# ML estimates

At the ML-PBEsol level, CoMn₂SiC (Cmcm) shows a shear modulus of 107 GPa.

According to ML-r2SCAN, Nb3AlRu4 (Immm) has a shear modulus of 93 GPa.

According to ML-r2SCAN, MoIr₂Si₃ (Pmc2₁) has a shear modulus of 112 GPa.

At the ML-r2SCAN+U level, Mo₂TeO₆ (P321) shows a shear modulus of 51 GPa.

According to ML-r2SCAN, Ag₆Au₃In₂ (C2/m) has a shear modulus of 22 GPa.

According to ML-r2SCAN, Ra₂GeF₈ (C2/m) has a shear modulus of 15 GPa.

At the ML-r2SCAN level, Dy2Sc2Sn (P4/mbm) shows a shear modulus of 34 GPa.

According to ML-r2SCAN, Y₇ZnNi₂Pd (P4/mbm) has a shear modulus of 20 GPa.

According to ML-r2SCAN, ZrS (zirconium monosulfide) (P-31m) has a shear modulus of 71 GPa.

At the ML-r2SCAN level, Pr₂SnO₅ (Pnma) shows a shear modulus of 61 GPa.

According to ML-r2SCAN, MnGaF₆ (P-1) has a shear modulus of 36 GPa.

According to ML-r2SCAN, Sr₃MgAg₃Ge₁₀ (I4/mmm) has a shear modulus of 25 GPa.

According to ML-r2SCAN, Ga₄Cr₂O₉ (P-3c1) has a shear modulus of 111 GPa.

According to ML-r2SCAN, In₂Ag₁₂Bi₃ (P1) has a shear modulus of 18 GPa.

According to ML-r2SCAN, Mn2Co2Al7 (P-3m1) has a shear modulus of 81 GPa.

At the ML-r2SCAN+rVV10 level, B4MoSO12 (Pbam) shows a shear modulus of 32 GPa.

According to ML-r2SCAN, Ca₃LaGa₄ (P4/mmm) has a shear modulus of 29 GPa.

According to ML-r2SCAN, OsIrAl3 (I4mm) has a shear modulus of 127 GPa.

According to ML-r2SCAN, Ba3EuIn4Si12Br4 (P-3m1) has a shear modulus of 27 GPa.

At the ML-r2SCAN+rVV10 level, LiSnF₃ (R3m) shows a shear modulus of 18 GPa.

According to ML-r2SCAN, FrHg₅ (Cmmm) has a shear modulus of 3.8 GPa.

At the ML-r2SCAN+rVV10 level, Cs₃ScF₆ (tricesium hexafluoroscandate) (P4/mnc) shows a shear modulus of 13 GPa.

At the ML-r2SCAN+rVV10 level, Cd6Ge2SbSe3 (C2/m) shows a shear modulus of 17 GPa.

At the ML-r2SCAN+U level, AlF₃ (aluminium trifluoride) (Fd-3m) shows a shear modulus of 64 GPa.